The numbers that follow are not calculations or measurements: all are machine-learned estimates of what the specified method would give. Some random noise has been added.

For interstitial Cr at the plane of contact between ZrGe and SiGe(110) (remark: an idealized interface), the estimated r2SCAN bulk-to-interface segregation energy is -2.11 eV.
We consider the Sb–W complex (Sb_O–W_i) in ceria (CeO2), for which the estimated HSE06 E_b (> 0 is attractive) for neutral defects is about 1.8 eV.
For a system consisting of the RuAl(110)/IrO2(110) junction incorporating 5.0 atoms/nm² of O (remark: this method has passed no lab check, and failed one on pairs that react), the estimated r2SCAN+rVV10 separation energy per unit area (after relaxation, impurity kept on the side that minimizes the energy) is 2.4 J m⁻².
In this work, the segregation energy for Bi on a host lattice site at the boundary between Si(100) and a film of NbCrN (remark: an idealized interface) at the estimated r2SCAN level is about -1.5 eV.
According to estimated HSE06, the neutral-pair binding energy (positive when the pair is more stable than its separate neutral parts) for the nearest-neighbour pair of a single Na atom replacing W and Ti on the W sublattice in 1L WSe2 equals 0.71 eV.
The short answer is that the estimated r2SCAN segregation energy per dopant atom for the Ti interstitial at the TiSi/Ge(110) interface (remark: an idealized interface) is -2.6 eV.
The estimated HSE06 data give the interstitial trapping energy (energy before capture minus energy after, neutral charge states throughout) for the defect in diamond cubic Si (Fd3̄m) made by adding a single Li interstitial to the Be4V cluster as 1.6 eV.
If you need the film-substrate work of separation (including relaxation, with the impurity remaining on the surface where it is more stable) for the Ba(110)/TiN(110) junction incorporating 8.9e14 H atoms per square centimetre (remark: not checked against measurements), estimated r2SCAN gives 2.5 J m⁻².
The incremental binding energy (separate cluster and interstitial minus the combined complex, all neutral) for a single Mn interstitial trapped by a dopant-vacancy complex of composition N4V in Si-I, according to estimated HSE06, is about 0.47 eV.
Density functional theory with estimated r2SCAN puts the work of separation after relaxation for the TiN(001)-on-WSi2(001) interface carrying N at 0.20 monolayer coverage (remark: not checked against measurements) at 1.37 J m⁻².
With the estimated r2SCAN functional, the interfacial segregation energy for a single As atom replacing Si where Ta3Au meets Si(110) (remark: an idealized interface) works out to -0.7 eV.
Entry for a Hf substitutional on Si neighboring a Te substitutional on C (Hf_Si–Te_C) in 3C-SiC: estimated HSE06 pair binding energy for neutral pair from neutral constituents (energy released on pairing) = 0.2 eV.
For the In(101)/ScB2(10-11) junction incorporating Mn at 0.89 monolayer coverage (remark: not checked against measurements), the estimated r2SCAN work of separation is 2.9 J m⁻².
With exchange and correlation described by estimated HSE06, the binding energy (positive if they attract) (between neutral defects) for a Na–Sr defect pair (NaCu–SrCu) in dicopper oxide (Pn-3m) is 1.5 eV.
